1. amorphous La-Al-Ta-O (cation ratio La:Al:Ta = 42:31:27): an ML model of a learned potential mass density (ρ) 6.06 g cm⁻³
2. amorphous gallium-germanium-antimony-sulfur (21 at.% Ga, 5 at.% Ge, 18 at.% Sb and 56 at.% S): an ML model of a learned potential mass density (ρ) 3.82 g cm⁻³
3. amorphous Al73Si16Ti11 oxide: an ML model of a learned potential mass density (ρ) 2.91 g cm⁻³
4. amorphous silicon-arsenic-tellurium (10 at.% Si, 17 at.% As and 73 at.% Te): an ML model of a learned potential mass density (ρ) 5.22 g cm⁻³
5. amorphous La<sub>20.5</sub>Si<sub>16.8</sub>O<sub>59.6</sub>N<sub>3.1</sub>: an ML model of a learned potential mass density (ρ) 4.84 g cm⁻³
6. amorphous Si<sub>27.3</sub>Mg<sub>10.6</sub>O<sub>55.9</sub>N<sub>6.2</sub>: an ML model of a learned potential mass density (ρ) 2.49 g cm⁻³
7. amorphous La-doped SiO<sub>2</sub> (23 cation % La): an ML model of a learned potential mass density (ρ) 3.17 g cm⁻³
8. amorphous Al62Y19As19 oxide: an ML model of a learned potential mass density (ρ) 3.64 g cm⁻³
9. amorphous germanium-selenium (12 at.% Ge and 88 at.% Se): an ML model of a learned potential mass density (ρ) 4.01 g cm⁻³
10. amorphous Si<sub>22.6</sub>La<sub>12</sub>Ti<sub>3</sub>O<sub>48.7</sub>N<sub>13.7</sub>: an ML model of a learned potential mass density (ρ) 4.05 g cm⁻³
11. amorphous gallium-germanium-silicon-tellurium-selenium (13 at.% Ga, 34 at.% Ge, 21 at.% Si, 9 at.% Te and 23 at.% Se): an ML model of a learned potential mass density (ρ) 4.53 g cm⁻³
12. amorphous germanium-selenium-sulfur (12 at.% Ge, 64 at.% Se and 24 at.% S): an ML model of a learned potential mass density (ρ) 3.52 g cm⁻³